## CuZn on an AlN(0001) substrate
ML-r2SCAN with HSE06 band edges results
remark: this method failed a lab check
φBn: 2.40 eV

## YAs on a CdS(101̄0) substrate
ML-r2SCAN with HSE06 band edges results
remark: this method failed a lab check
φBn: 0.14 eV

## LaTe on a GaAs(110) substrate
ML-r2SCAN with HSE06 band edges results
remark: this method failed a lab check
φBn: 0.64 eV

## Y3Ge5 on diamond(110)
ML-r2SCAN with HSE06 band edges results
remark: this method failed a lab check
φBn: 4.21 eV